Approximate values from a learned model for known or invented materials (not first-principles results)

ML-r²SCAN run on Fe3Pd5 in Cmmm, (111) surface finished: work function = 4.43 eV
ML-r²SCAN run on Mg3Pd in P42/mnm finished: predicted bandgap = 0.00 eV
ML-HSE run on Tl2HfSe3 in P21/m, Ru_Hf defect (remark: further charges may be stable) finished: trap level E_t − E_v (-1/0) = 0.16 eV
ML-HSE run on SrAg2S2 in I41/amd finished: predicted bandgap = 3.00 eV
ML-r2SCAN+U run on Sr2CrSbO6 in P21/c, V_Cr× defect, Cr-rich finished: formation enthalpy = 8.40 eV
ML-r²SCAN run on RaZnPBr in P4/nmm, (102) surface plane, from the bulk band edges finished: ionization energy = 3.67 eV
ML-r²SCAN run on Pd2Ru in I4/mmm, (101) surface plane finished: work function = 4.76 eV
ML-r2SCAN+rVV10 with HSE06 band edges run on Ti(0001) on Ta2O5(100) (B-type pentoxide structure) finished: electron injection barrier = 0.77 eV
ML-r2SCAN+rVV10 run on LiBaLaTe3 in R-3m finished: ΔE_f = -1.75 eV/atom
ML-r2SCAN+U run on Mg2CdInBiPbO9 in R3 finished: predicted bandgap = 1.05 eV
an ML model of a dielectric-dependent hybrid with spin–orbit coupling run on LaGaO3/CaSnO3 heterojunction on a (001) KNbO3 substrate (remark: this method failed a lab check) finished: ΔE_v (LaGaO3 relative to CaSnO3) = 0.75 eV
ML-r2SCAN+rVV10 run on amorphous TeO2–Ta2O5 (85.7 mol% TeO2, 14.3 mol% Ta2O5) (remark: a learned potential made the glass) finished: modulus of elasticity in tension = 56 GPa
ML-r²SCAN run on Sr10In12Cu3Ag2Sn18 in Pc finished: K_0 = 45.4 GPa
ML-r²SCAN run on BaSr2Hf3O9 in Pm-3m finished: electron effective mass = 0.59 m0
ML-r²SCAN run on Cu4HfSe4 in I-42m finished: K_0 = 70 GPa
ML-r2SCAN with HSE06 band edges run on ZrZn2/6H-SiC(000-1) stack (remark: this method failed a lab check) finished: electron injection barrier = 1.36 eV